Learned estimates of DFT results for possibly hypothetical materials (not calculations).

ML-DFT (r2SCAN) run on Ag2Te5 [R-3m, No. 166] finished: enthalpy of formation = 0.0 eV per atom
ML-r2SCAN+U run on Cs2TlLaO4 [P2/m] finished: enthalpy of formation = -2.0 eV per atom